Estimated by a model fitted to DFT

When a complex of Mg substituting for Si and interstitial O in quartz (SiO2) [P3221, #154] is calculated with ML-predicted HSE06 hybrid DFT, the pairing energy for (Mg_Si-O_i)^1- from Mg_Si^1- + O_i^0 (positive means attraction) is 1.98 eV.
When a complex of Hf substituting for Zn and N substituting for S in zinc-blende ZnS [F-43m, #216] is calculated with surrogate HSE06 hybrid DFT, the pairing energy for EF = Ev + Eg/2 (positive means attraction) is 1.45 eV.
When a complex of Ga substituting for B and La substituting for B in h-BN is calculated with ML-estimated HSE06 hybrid DFT, the pairing energy for EF = Ev + Eg/2 (positive means attraction) is 0.27 eV.
When a complex of a vacancy on the Al sublattice and vanadium in an interstitial position in sapphire (Al2O3) is calculated with ML-estimated HSE06 hybrid DFT, the pairing energy for (V_Al-vanadium_i)^2+ from V_Al^1- + vanadium_i^3+ (positive means attraction) is 4.32 eV.
We ran ML-estimated HSE06 hybrid DFT on As on Si's site next to La on Si's site in beta-Si3N4 [P63/m] and found that its pairing energy for (As_Si-La_Si)^2+ from As_Si^1+ + La_Si^1+ (positive means attraction) is 0.06 eV.
We ran estimated HSE06 hybrid DFT on a complex of C in an interstitial position and O in an interstitial position in 2H-MoS2 and found that its pairing energy for neutral defects (positive means attraction) is 0.86 eV.
We ran surrogate HSE06 hybrid DFT on a complex of Li substituting for Ga and Sb substituting for Ga in wurtzite GaN and found that its pairing energy for (Li_Ga-Sb_Ga)^0 from Li_Ga^2- + Sb_Ga^2+ (positive means attraction) is 1.91 eV.
We ran estimated HSE06 hybrid DFT on a complex of O substituting for As and Be in an interstitial position in zinc-blende GaAs and found that its pairing energy for (O_As-Be_i)^1+ from O_As^1- + Be_i^2+ (positive means attraction) is 1.91 eV.
We ran estimated HSE06 hybrid DFT on C on O's site next to Hf on Al's site in rhombohedral LaAlO3 [R-3c] and found that its pairing energy for EF = Ev + Eg/2 (positive means attraction) is 0.3 eV.
When a complex of O substituting for N and Sn substituting for Al in wurtzite AlN is calculated with estimated HSE06 hybrid DFT, the pairing energy for (O_N-Sn_Al)^0 from O_N^1+ + Sn_Al^1- (positive means attraction) is 2 eV.
We ran ML-HSE06 hybrid DFT on a complex of Sc substituting for Hf and N in an interstitial position in monoclinic HfO2 [P21/c, #14] and found that its pairing energy for (Sc_Hf-N_i)^2+ from Sc_Hf^1- + N_i^3+ (positive means attraction) is 1.4 eV.
We ran ML-HSE06 hybrid DFT on a complex of Si substituting for Zr and Sr substituting for Hf in monoclinic HfZrO4 [Pc, #7] (ordered mixed crystal) and found that its pairing energy for (Si_Zr-Sr_Hf)^0 from Si_Zr^0 + Sr_Hf^0 (positive means attraction) is 1.54 eV.
We ran ML-predicted HSE06 hybrid DFT on a complex of C in an interstitial position and H in an interstitial position in C-type Y2O3 and found that its pairing energy for EF = Ev + Eg/2 (positive means attraction) is 0.76 eV.
When a complex of Ba substituting for In and Re substituting for In in bixbyite In2O3 is calculated with ML-predicted HSE06 hybrid DFT, the pairing energy for (Ba_In-Re_In)^1+ from Ba_In^1- + Re_In^2+ (positive means attraction) is 0.96 eV.
We ran ML-estimated HSE06 hybrid DFT on a complex of I substituting for Se and Sn substituting for W in 2H-WSe2 [P63/mmc, #194] and found that its pairing energy for neutral defects (positive means attraction) is 1.6 eV.
We ran ML-estimated HSE06 hybrid DFT on Sc on Si's site next to interstitial Na in 4H-SiC [P63mc] and found that its pairing energy for neutral defects (positive means attraction) is 3.47 eV.
When a complex of F substituting for O and Hf substituting for Zn in B4 ZnO is calculated with ML-predicted HSE06 hybrid DFT, the pairing energy for neutral defects (positive means attraction) is -0.76 eV.
We ran ML-estimated HSE06 hybrid DFT on a complex of F substituting for As and a vacancy on the As sublattice in c-BAs and found that its pairing energy for (F_As-V_As)^2- from F_As^1- + V_As^1- (positive means attraction) is 0.82 eV.
We ran surrogate HSE06 hybrid DFT on Te on O's site next to a vacancy of O in monoclinic ZrO2 [P21/c] and found that its pairing energy for (Te_O-V_O)^4+ from Te_O^2+ + V_O^2+ (positive means attraction) is 0.8 eV.
When Cl on O's site next to Mn on Sc's site in cubic Sc2O3 [Ia-3] is calculated with ML-HSE06 hybrid DFT, the pairing energy for (Cl_O-Mn_Sc)^2+ from Cl_O^1+ + Mn_Sc^1+ (positive means attraction) is 0.2 eV.
When a complex of Ga substituting for Be and Zr substituting for Be in wurtzite BeO is calculated with surrogate HSE06 hybrid DFT, the pairing energy for n-type limit, EF = Ec (positive means attraction) is 0.07 eV.
We ran ML-estimated HSE06 hybrid DFT on a complex of As substituting for In and Zr substituting for In in monoclinic InGaZnO4 [P2/m, #10] (ordered mixed crystal) and found that its pairing energy for n-type limit, EF = Ec (positive means attraction) is 0.23 eV.
We ran ML-HSE06 hybrid DFT on a complex of Ni in an interstitial position and interstitial Si in diamond cubic Si and found that its pairing energy for (Ni_i-Si_i)^1- from Ni_i^0 + Si_i^1- (positive means attraction) is 0.84 eV.
When a complex of Te substituting for O and Li in an interstitial position in β-Ga2O3 [C2/m, #12] is calculated with estimated HSE06 hybrid DFT, the pairing energy for (Te_O-Li_i)^3+ from Te_O^2+ + Li_i^1+ (positive means attraction) is -0.32 eV.